ML-r2SCAN gives the neutral Vac_Cl defect in KCa3Ir2Ta2Cl12 (P42/n) (Cl-rich chemical potentials) a defect formation energy of 3.73 eV.
ML-r2SCAN gives Sr5ZrTi4O15 (P4/mmm) a shear modulus μ of 113 GPa.
ML-r2SCAN gives a neutral N vacancy in YN (Pm-3m) (N-rich) a defect formation energy of 2.26 eV.
ML-r2SCAN gives MnSiNiGa (I-42m) a formation energy from the elements of -0.29 eV atom⁻¹.
ML-r²SCAN+U predicts that Ag5O4 (P4/mbm) has a B0 of 101 GPa.
ML-r²SCAN+rVV10 gives zirconium tantalum silicon aluminum oxide glass (Ta/(Zr+Ta+Si+Al) = 0.22, Si/(Zr+Ta+Si+Al) = 0.18, Al/(Zr+Ta+Si+Al) = 0.14) (remark: a learned potential made the glass) a density of 5.26 g/cm3.
ML-r²SCAN+rVV10 with HSE06 band edges predicts that a Mo (110) contact to single-layer WS2 (remark: this method failed a lab check) has an electron Schottky barrier of 0.75 eV.
an ML model of the study of a defect (r²SCAN+rVV10, against HSE06's band edges, with one trapped carrier's self-interaction removed) gives the Y_Ba defect in Ba3NbAs3O (Pnma) (remark: further charges may be stable) an E_form (mid-gap Fermi level, growth conditions favoring the defect) of 0.84 eV.
ML-r²SCAN+rVV10 with HSE06 band edges gives a TiC (100) contact to single-layer PtS2 (remark: this method failed a lab check) an electron Schottky barrier of 0.72 eV.
ML-r2SCAN gives Pt7Cu deposited on CdTe (110) a γ_int of 0.67 J/m^2.
ML-r²SCAN+rVV10 predicts that Ba2PtO2F4 (Pnma) has an estimated band gap Eg of 2.27 eV.
ML-r²SCAN+rVV10 with HSE06 band edges gives rhombohedral Ca2AsI (0001) on top of cubic SrSe (100) a valence band offset ΔEv (positive if lower in the substrate) of -0.34 eV.
ML-r2SCAN predicts that Th14Fe7P7Ir (P4/m) has a B0 of 100 GPa.
ML-r²SCAN+rVV10 predicts that P6/mmm YGa2(11-20) on Fm-3m PbS(100) (remark: this method failed a lab check) has an ideal work of separation of 1.14 J/m^2.
ML-r2SCAN gives a (10-1)-oriented surface of Ba2AuVO6 (P21/m) an ionisation energy of 4.87 eV.
ML-RPBE predicts that a (130)-oriented surface of La3Ru3Ga (Cmcm) has a DFT (RPBE) adsorption energy for H* of -0.74 eV.